Task: estimate the ML-r²SCAN+rVV10 result for cubic YMg(100)/triclinic Mg2V2O7(001) (remark: this method failed a lab check).
Answer: work of separation (WoS) 3.39 J/m^2

Q: What does ML-r²SCAN+rVV10 give for AgInMn2Te4 (I-42m)?
A: The effective mass (holes) is 1.05 m0.

Task: estimate the ML-r²SCAN+U+rVV10 result for F12GaNb3O6Sc2 (P21).
Answer: predicted E_gap 4.10 eV

Task: estimate the ML-HSE06 result for the (110) surface of K2S (Fm-3m) (from the bulk band edges).
Answer: VBM depth below vacuum 4.50 eV

Q: What does ML-r²SCAN+rVV10 give for NaO4Ti5 (R-3m)?
A: The predicted E_gap is 0.00 eV.

Task: estimate the ML-HSE06 result for Cl4K2Pb (Cc).
Answer: predicted E_gap 4.75 eV

Task: estimate the ML-r²SCAN+rVV10 with HSE06 band edges result for Pt(001) on BaWO4(101) (scheelite structure).
Answer: Ec − EF at the interface 3.26 eV

Q: What does ML-r²SCAN with HSE06 band edges give for TaAl3 on F-terminated diamond(110) (remark: this method failed a lab check)?
A: The Ec − EF at the interface is 1.13 eV.

Q: What does ML-r²SCAN+rVV10 give for K(110) on Sc2Si2O7(111) (remark: this method failed a lab check)?
A: The interfacial cleavage energy is 0.50 J/m^2.

Q: What does ML-r²SCAN+rVV10 with HSE06 band edges give for orthorhombic SrZrO3(001)/trigonal CaCd2As2(0001)?
A: The hole barrier from the film into the substrate is -3.48 eV.

Task: estimate the ML-r2SCAN result for the (11-21) surface of SrSbGe (P-62m).
Answer: WF 3.61 eV

Task: estimate the ML-HSE06 result for Bi2Mg7Pb2 (P-4m2).
Answer: predicted E_gap 0.06 eV